Estimates, from a fitted model

For each compound: ML-estimated band gap [eV]; ML-estimated optical dielectric constant; ML-estimated bulk modulus [GPa]
Hg2PtCl6 | 2.70, 3.99, 19.4
Al4CoPbO8 | 3.48, 3.14, 111
O0.8N0.2 | 4.18, 2.39, 8.4
Ba9Ta7S29 | 1.73, 7.3, 46.5
Rb2S0.06Se0.94F6 | 4.70, 2.22, 17.6
SrCoV2Ag2O8 | 1.95, 4.52, 87
GaP0.19Sb0.81 | 0.85, 13.4, 64
Rb0.1Cs0.9EuCl3 | 2.97, 2.57, 21.3
Sr2Na3F7 | 10.44, 1.90, 52
CsCu2PS4 | 3.00, 5.3, 51
BaLiP3O9 | 7.88, 2.57, 51
Bi2HgTe4 | 0.24, 28.1, 35.8
Cs2Sn1.2Pt0.8Br3Cl3 | 1.77, 3.93, 15.2
La3AgGeS7 | 2.61, 6.1, 64
KZn0.1Mg0.9Sb | 1.02, 7.2, 25.5
Cu1.95Zn1.078Mg0.022Sn0.96Se4 | 1.03, 8.7, 61
K0.05Na0.45GePb1.75O4 | 3.43, 4.22, 46.8
Mg3BeSn2S8 | 2.61, 5.2, 55
Ca3Er2Te8O22 | 3.83, 3.96, 43.7
RbInO2 | 3.63, 3.66, 97
PtSO4 | 2.83, 3.50, 28.2
LaTa4S8 | 0.31, 14.1, 102
BaHg3Te4 | 0.86, 11.4, 30.5
Ge0.25Sn0.75Bi4Te7 | 0.18, 33.0, 35.4